Estimates from a network trained on simulations for known or invented materials (not calculations).

At the ML-r2SCAN with HSE06 band edges level, Ti2Pd on top of O-terminated diamond(001) (remark: this method failed a lab check) shows an electron injection barrier of 2.81 eV.
According to ML-r2SCAN+rVV10, amorphous Ge23Si23Te54 (at.%) (remark: a learned potential made the glass) has a formation energy of 0.06 eV/atom.